# Predictions of a model fitted to DFT for possibly hypothetical materials

When orthorhombic Rb2PbTa2O7 [Imm2, orthorhombic] is calculated with ML-DFT-HSE06, the predicted VBM–CBM gap is 3.93 eV.

When the Cu2ZnSiS4(010)/cubic ZrO2(111) heterointerface is calculated with ML-r2SCAN+rVV10 with HSE06 band edges, the VBM of Cu2ZnSiS4 relative to ZrO2 is 2.43 eV.

When PdCoO2(01-12) on a TmN(100) substrate is calculated with ML-r2SCAN+rVV10 with HSE06 band edges (remark: this method failed a lab check; 4f levels left out), the n-type barrier height is 0.46 eV.

When the Si–amorphous Ta0.7Sc0.3O2.2 interface is calculated with ML-r2SCAN with hybrid band edges (remark: a learned potential made the glass; this method failed a lab check), the conduction band offset (CBO, Ta0.7Sc0.3O2.2 minus Si) is 0.83 eV.

We ran ML-r2SCAN+rVV10 with HSE06 band edges on the CaO(100)/YNiSb(110) heterointerface and found that its VBM of CaO relative to YNiSb is -3.44 eV.

When tetragonal BaCo2GeO6 [I4/mmm, tetragonal] is calculated with ML-r2SCAN+U, the shear modulus is 50 GPa.

When a native aluminum interstitial (Al_i) in monoclinic Ba6Al5Bi4P5 [C2/m, monoclinic] is calculated with ML-r2SCAN+rVV10 with HSE06 band edges (remark: further charges may be stable), the ε(0/1−) − E_v is 1.02 eV.

When triclinic KNaAl2Te2S2 [P-1, triclinic] is calculated with ML-r2SCAN+rVV10, the bulk elastic modulus is 20.4 GPa.

When a (10-10) slab of hexagonal SnO2 [P63/mmc, hexagonal] is calculated with ML-r2SCAN+D4, the γ_surf is 1.19 J m⁻².

When magnesium incorporated on the gallium sublattice (Mg_Ga) in monoclinic CaLaGa3Te7 [P21, monoclinic] is calculated with ML-DFT-HSE06 (remark: further charges may be stable), the ε(0/1−) − E_v is 0.14 eV.

When FeNi(101) on an Ag2ZnSnS4(001) substrate is calculated with ML-r2SCAN+rVV10 with HSE06 band edges (remark: this method failed a lab check), the n-type barrier height is 0.34 eV.

We ran ML-r2SCAN+rVV10 with HSE06 band edges on Pnma YF3(010) on Cmc21 Bi2SiO5(110) and found that its VBM of YF3 relative to Bi2SiO5 is -3.68 eV.

We ran an ML model of a dielectric-dependent hybrid+SOC on the Ba0.5Ca0.5ZrO3/Sr0.5Pb0.5SnO3 heterojunction, coherently strained to (001)-oriented La0.5Bi0.5In0.5Y0.5O3 (remark: this method failed a lab check) and found that its VBM of Ba0.5Ca0.5ZrO3 relative to Sr0.5Pb0.5SnO3 is -0.81 eV.

We ran ML-r2SCAN+U on Ca2YNi2ClO6 [P4/nmm] and found that its predicted VBM–CBM gap is 0.00 eV.

When monoclinic Ba5Mn6MoSe4O13 [Cm, monoclinic] is calculated with ML-DFT-r2SCAN, the bulk elastic modulus is 70 GPa.

We ran ML-DFT-r2SCAN on cubic Sc4CuNi6GePt2 [I23, cubic] and found that its bulk elastic modulus is 154 GPa.